Surrogate-model predictions

- rhombohedral LaAlO3, Be on Al's site next to Zn on La's site: estimated HSE06 equilibrium binding energy at the valence band's top 0.46 eV